Estimated by a model fitted to DFT

C on Si's site next to interstitial Mn in 4H-SiC [P63mc] was studied in ML-estimated HSE06, where its binding energy (positive if they attract) (C_Si(0) + Mn_i(+2) → C_Si–Mn_i(+2)) equals 1.96 eV.

Within estimated r²SCAN, interstitial copper diffusion in HfO2 [P21/c] (monoclinic, singly negative) is found to have a migration barrier of 1.99 eV.